Surrogate-model predictions

Fm-3m NaBr(100) on P213 ZrOS(100) was studied in estimated r2SCAN+rVV10, where its work of separation W_sep equals 0.84 J/m². Within estimated r2SCAN+rVV10, ζ-Fe2N-type W₂C(111)/hexagonal close-packed Lu(0001) is found to have a work of separation W_sep of 4.09 J/m². Within estimated r2SCAN+rVV10, Pnnm OsSb2(110) on I-42d AgGaSe2(101) is found to have a work of separation W_sep of 0.66 J/m². Within estimated r2SCAN+rVV10, Cd(0001) on LaScO3(010) (orthorhombic perovskite structure) (remark: this method failed a lab check: a work of adhesion's change between two substrates) is found to have a work of separation W_sep of 1.11 J/m². I4/m Ti5Se4(100) on Pm-3m ZrRh3(100) was studied in estimated r2SCAN+rVV10, where its work of separation W_sep equals 2.64 J/m². cubic PrH₂(111)/cubic CaO(100) was studied in estimated r2SCAN+rVV10 (remark: this method failed a lab check: work of separation), where its work of separation W_sep equals 0.63 J/m². Fddd TiSi2(111) on P4/mmm CuAu(001) was studied in estimated r2SCAN+rVV10, where its work of separation W_sep equals 3.09 J/m². F-43m TiCoSb(110) on Pnnm InS(100) was studied in estimated r2SCAN+rVV10, where its work of separation W_sep equals 1.74 J/m². Within estimated r2SCAN+rVV10, cubic Ir₃Ge₇(100)/monoclinic Co₂Al₉(001) is found to have a work of separation W_sep of 2.63 J/m². P63/mcm Hf5Al3N(10-11) on Pnma BaCu2S2(001) was studied in estimated r2SCAN+rVV10 (remark: this method failed a lab check: work of separation), where its work of separation W_sep equals 3.23 J/m². cubic SrHg(100)/orthorhombic WP₂(021) was studied in estimated r2SCAN+rVV10, where its work of separation W_sep equals 2.43 J/m². Within estimated r2SCAN+rVV10, I4/mmm WSi2(101) on Pm-3m LaPd3(110) is found to have a work of separation W_sep of 3.5 J/m². Within estimated r2SCAN+rVV10, P63/mmc BN(0001) on Fm-3m BaS(100) is found to have a work of separation W_sep of 0.37 J/m². NaCl-type GdSb(100)/rhombohedral NaNO₃(112̄0) was studied in estimated r2SCAN+rVV10 (remark: this method failed a lab check: work of separation), where its work of separation W_sep equals 1.01 J/m². Within estimated r2SCAN+rVV10, trigonal Co₂AlSi₂(112̄0)/orthorhombic LaRhO₃(001) (remark: this method failed a lab check: work of separation) is found to have a work of separation W_sep of 2.74 J/m². P63/mmc MoS2(0001) on P-6m2 GaSe(0001) was studied in estimated r2SCAN+rVV10, where its work of separation W_sep equals 0.27 J/m². cubic ThN(100)/SiO₂(001) (I4̄2d) was studied in estimated r2SCAN+rVV10 (remark: this method failed a lab check: work of separation), where its work of separation W_sep equals 2.23 J/m². Within estimated r2SCAN+rVV10, Ru(0001) deposited on Si-terminated W5Si3-type Mo₅Si₃(110) (remark: this method has passed no lab check, and failed one on pairs that react) is found to have a work of separation W_sep of 4.43 J/m². Within estimated r2SCAN+rVV10, orthorhombic CaTi₂O₄(010)/trigonal Ta₂C(101̄0) is found to have a work of separation W_sep of 4.05 J/m². Within estimated r2SCAN+rVV10, MgCu2-type ScNi₂(100)/cubic Ge(111) (remark: this method failed a lab check: work of separation) is found to have a work of separation W_sep of 2.91 J/m². P63/mmc NiAs(10-11) on I4/mmm SrGa4(103) was studied in estimated r2SCAN+rVV10, where its work of separation W_sep equals 1.82 J/m². orthorhombic PdGe(101)/tetragonal KInTe₂(100) was studied in estimated r2SCAN+rVV10 (remark: this method failed a lab check: work of separation), where its work of separation W_sep equals 0.86 J/m². Fm-3m ErAs(100) on I4/mmm ZrAl3(001) was studied in estimated r2SCAN+rVV10, where its work of separation W_sep equals 2.01 J/m². cubic SrTl(110)/full-Heusler Co₂MnAl(110) was studied in estimated r2SCAN+rVV10, where its work of separation W_sep equals 2.31 J/m².